Zr3Rh2Ge3 (space group P6_3/mcm, no. 193) by ML-DFT (r2SCAN) -> ε_2^inter(2 eV) 21.9
Ca2PdIn7 (space group P-4m2, no. 115) by ML-DFT (r2SCAN) -> ε_2^inter(2 eV) 26.8
SrAu4 (space group Imma) by ML-DFT (r2SCAN) -> ε_2^inter(2 eV) 13.5
Y2Ti3SbAu4 (space group P-4m2, no. 115) by ML-DFT (r2SCAN) -> ε_2^inter(2 eV) 17.2
TaMnCoAl (space group F-43m, no. 216) by ML-DFT (r2SCAN) -> ε_2^inter(2 eV) 25.4
Ba2Pd6ZnAl (space group C2/m) by ML-DFT (r2SCAN) -> ε_2^inter(2 eV) 18.7
Rh15Te16 (space group P2/m, no. 10) by ML-DFT (r2SCAN) -> ε_2^inter(2 eV) 18.5
TbTi4N6 (space group C2/m, no. 12) by ML-DFT (r2SCAN) -> ε_2^inter(2 eV) 3.80
Mg15TiZn15Ga (space group P-6m2, no. 187) by ML-DFT (r2SCAN) -> ε_2^inter(2 eV) 26.9
BaRaSrAcTe2S2 (space group P2/m, no. 10) by ML-r2SCAN+rVV10 -> ε_2^inter(2 eV) 0.368
ScRhIr2B (space group P4/mmm, no. 123) by ML-DFT (r2SCAN) -> ε_2^inter(2 eV) 20.8
Cu2Zn (space group R-3m) by ML-DFT (r2SCAN) -> ε_2^inter(2 eV) 2.66
Ho4RhCd (space group F-43m, no. 216) by ML-DFT (r2SCAN) -> ε_2^inter(2 eV) 18.7
Fe5Mo2Rh (space group I4/mmm, no. 139) by ML-DFT (r2SCAN) -> ε_2^inter(2 eV) 30.4
YPt2CuGe2 (space group P-3m1) by ML-DFT (r2SCAN) -> ε_2^inter(2 eV) 10.2
Sr6CuZn5 (space group Immm) by ML-DFT (r2SCAN) -> ε_2^inter(2 eV) 8.6
La3Zn3Ga8 (space group Immm, no. 71) by ML-DFT (r2SCAN) -> ε_2^inter(2 eV) 29.8
Zr3Ir2Zn3 (space group P-62m, no. 189) by ML-DFT (r2SCAN) -> ε_2^inter(2 eV) 19.9
Ba3Cu (space group Pnma, no. 62) by ML-DFT (r2SCAN) -> ε_2^inter(2 eV) 9.1
Ba6Ag5In (space group Immm, no. 71) by ML-DFT (r2SCAN) -> ε_2^inter(2 eV) 6.38
Ba3Ag4Al4 (space group I-43m, no. 217) by ML-DFT (r2SCAN) -> ε_2^inter(2 eV) 16.7
SnAgW4 (space group I4_122, no. 98) by ML-DFT (r2SCAN) -> ε_2^inter(2 eV) 24.6
Nb4NiIr (space group P4/mcc, no. 124) by ML-DFT (r2SCAN) -> ε_2^inter(2 eV) 30.0
Mg4Al9Fe5Ni3Hg2 (space group Cm, no. 8) by ML-DFT (r2SCAN) -> ε_2^inter(2 eV) 20.9
Ti9Mn8AlSi7H3N22 (space group C2) by ML-DFT (r2SCAN) -> ε_2^inter(2 eV) 8.9
Sc4RhPd2Ag (space group R-3m, no. 166) by ML-DFT (r2SCAN) -> ε_2^inter(2 eV) 7.0
Nb3Ta3AlSi (space group R3, no. 146) by ML-DFT (r2SCAN) -> ε_2^inter(2 eV) 25.9
Mg4BiAs2 (space group I-42d, no. 122) by ML-r2SCAN+rVV10 -> ε_2^inter(2 eV) 2.59
Ca2PtZn3 (space group R-3m) by ML-DFT (r2SCAN) -> ε_2^inter(2 eV) 11.0
Hf16Co12Mo3Ir (space group P2/m, no. 10) by ML-DFT (r2SCAN) -> ε_2^inter(2 eV) 19.7
Cu3AgO4F4 (space group P-1, no. 2) by ML-r2SCAN+rVV10 -> ε_2^inter(2 eV) 6.32
Ca3V2In4 (space group C2/m, no. 12) by ML-DFT (r2SCAN) -> ε_2^inter(2 eV) 19.7